formula	symmetry	theory	cohesive energy [eV/atom]
Y6Mg4Ga5Rh5	C2/m	ML-r²SCAN	4.35
CaAlSn3	I4mm	ML-r²SCAN	3.27
Na2CsAlSn4	Cc	ML-r²SCAN+rVV10	2.84
SrGa2	P6/mmm	ML-r²SCAN+rVV10	3.28
BaAu2Zn5	Immm	ML-r²SCAN	2.33
Cr2ZnN	P6_3/mmc	ML-r²SCAN	3.71
SrBeZr2N4	P-62c	ML-r²SCAN	6.00
Ta2WGeN2	P3m1	ML-r²SCAN	6.90
CaHgTe2	P-4m2	ML-r²SCAN+rVV10	2.83
Nd2Gd9Y2BiPd12	P6_3/mmc	ML-r²SCAN	4.89
Co4In2RhRuO12	P1	ML-r²SCAN	4.82
PdRh10S6	Pnma	ML-r²SCAN	4.92
C6H3ClN2O4	P2_12_12_1	ML-r²SCAN+rVV10	4.87
Ca2Fe2AgTe6Au	R3m	ML-r²SCAN+rVV10	3.57
TiHf2Se4	C2/m	ML-r²SCAN+rVV10	5.59
Ba2SrC6O6N6	R-3	ML-r²SCAN	6.01
Ag8Ti13O32	R32	ML-r²SCAN	5.77
Au5AlCo	P3m1	ML-r²SCAN	3.68
Na3(CO3)F	R-3c	ML-r²SCAN	4.69
KSiSb	C2/m	ML-r²SCAN+rVV10	3.11
Y2Mn2Zn5Co15Pd3	R-3m	ML-r²SCAN	4.05
Cu(SCeN)2	C2/m	ML-r²SCAN+rVV10	5.57
CrNi9RuAu3	C2/m	ML-r²SCAN	4.35
MoRh2Au	Amm2	ML-r²SCAN	5.01